Estimates, from a fitted model

Each compound, then its ML-estimated band gap [electron volts]
DyIS [P4/nmm] 3.46
Tl2ZnGeTe4 0.74
Be2InAgS4 2.94
CaS6Sr5 4.11
Ca2DyO6Ta 4.56
KNbO5Si 3.92
NaCdPS4 3.18
Tl4V2S11 1.52
MoAg2Se4 1.35
Tb3As6BIn2O24 4.35
BaNaSb3S6 1.85
Sn0.9In0.1S 1.10
Ni2SbN3 1.11
Ba2YAlTe5 1.46
ScAsP2Se6 1.46
Zn0.96Li0.04O 3.28
Cu2GeS2.7Se0.3 1.54
Cs2AgLuCl5.9Br0.1 5.36
SrNbS2N 1.27
Ga3AsTe2.82O0.18 0.92
S4Cu3Au 0.79
BaIn4Se7 2.08
EuCu2SrS4 1.55
RbSi0.33W1.67O6 3.50
Mn20Cu4Mo12O63 2.23
ScNWO6 3.58
Sr(AuS)2 2.44
Rb2Cd2PdBr8 2.15
Gd2Ti2Se2O5 1.17
Zn2Te3S8 1.81
Sr2Ni0.87Zn0.13TeO6 3.88
NaNdSe2 2.84